# Estimates from a network trained on simulations for materials that may not exist (not calculations)

Within ML-HSE06, the (0 0 1) triclinic K2Rb4SiGe2O9 surface in P-1, triclinic (from the bulk band edges) is found to have an ionization energy of 4.9 eV.

Within ML-HSE06, the (100) surface of SrY2PdO5 in P4/mbm (from the bulk band edges) is found to have an ionization energy of 4.2 eV.

the (1 0 1) monoclinic Sr3CoFeO5 surface in Cm, monoclinic (from the bulk band edges) was studied in ML-HSE06, where its ionization energy equals 3.9 eV.

the (01-12) trigonal RuNb2O6 surface in P321, trigonal (from the bulk band edges) was studied in ML-r²SCAN, where its ionization energy equals 5.4 eV.

Within ML-r²SCAN+U, the (111) surface of Th2NiMnO6 in P21/c (from the bulk band edges) is found to have an ionization energy of 5.0 eV.

The (10-14) surface of As2Te3 in R-3m (from the bulk band edges) was studied in ML-HSE06, where its ionization energy equals 4.9 eV.

the (4 0 -1) monoclinic Li2ZrS3 surface in C2/m, monoclinic (from the bulk band edges) was studied in ML-HSE06, where its ionization energy equals 6.2 eV.

the (13-41) rhombohedral Ba2NiTiO6 surface in R3m, rhombohedral (from the bulk band edges) was studied in ML-HSE06, where its ionization energy equals 6.5 eV.

the (01-12) rhombohedral CsLi3Cl4 surface in R32, rhombohedral (from the bulk band edges) was studied in ML-HSE06, where its ionization energy equals 7.6 eV.

Within ML-r²SCAN, the (1 1 0) triclinic MgMoO4·H2O surface in P-1, triclinic (from the bulk band edges) is found to have an ionization energy of 8.0 eV.

Within ML-HSE06, the (1 0 -1) monoclinic BaGe(PO4)2 surface in C2/c, monoclinic (from the bulk band edges) is found to have an ionization energy of 9.0 eV.

Within ML-r²SCAN+rVV10, the (001) surface of C4H12PbO10 in P-1 (from the bulk band edges) is found to have an ionization energy of 6.5 eV.

the (3 3 -1) monoclinic BeGeSbP surface in Cc, monoclinic (from the bulk band edges) was studied in ML-r²SCAN+rVV10, where its ionization energy equals 4.9 eV.

the (1 1 4) orthorhombic Ba3B2N4 surface in Immm, orthorhombic (from the bulk band edges) was studied in ML-HSE06, where its ionization energy equals 2.9 eV.

the (0001) trigonal MgNiPdF6 surface in P-31c, trigonal (from the bulk band edges) was studied in ML-r²SCAN+U, where its ionization energy equals 8.2 eV.

Within ML-r²SCAN, the (1 0 1) triclinic Zn3InGaO6 surface in P-1, triclinic (from the bulk band edges) is found to have an ionization energy of 6.4 eV.

Within ML-HSE06, the (10-11) hexagonal SrAgAs surface in P63/mmc, hexagonal (from the bulk band edges) is found to have an ionization energy of 2.5 eV.

the (0 0 1) monoclinic MgGeO3 surface in C2/m, monoclinic (from the bulk band edges) was studied in ML-r²SCAN, where its ionization energy equals 7.7 eV.

The (010) surface of MnWN2 in Pbcm (from the bulk band edges) was studied in ML-r²SCAN, where its ionization energy equals 3.9 eV.

Within ML-HSE06, the (0 0 1) tetragonal NaMn2NS surface in P4mm, tetragonal (from the bulk band edges) is found to have an ionization energy of 3.1 eV.

the (1 0 1) orthorhombic Rb2MgF4 surface in Pnma, orthorhombic (from the bulk band edges) was studied in ML-HSE06, where its ionization energy equals 8.5 eV.

Within ML-HSE06, the (0 0 1) monoclinic YSb7Cl24 surface in Cc, monoclinic (from the bulk band edges) is found to have an ionization energy of 7.9 eV.

Within ML-HSE06, the (1 0 3) tetragonal CdP2 surface in P43212, tetragonal (from the bulk band edges) is found to have an ionization energy of 5.6 eV.

the (0 1 0) monoclinic MgSnO3 surface in P21/c, monoclinic (from the bulk band edges) was studied in ML-HSE06, where its ionization energy equals 7.9 eV.